Rough figures, taken from calculations and perturbed at random

- La2O3, P on interstitial sites with charge +5, hexagonal: approximate r2SCAN (remark: The lowest form's or the saddle's largest moves, in the smaller cell and then in HSE06, add up to over 0.8 Å, so HSE06's value is less sure) diffusion barrier (within the (0 0 1) plane) 2.56 eV
- Si (Fd-3m), interstitial Zn diffusion, diamond-cubic, charge 0: approximate r2SCAN activation energy for migration (in all three dimensions) 1.07 eV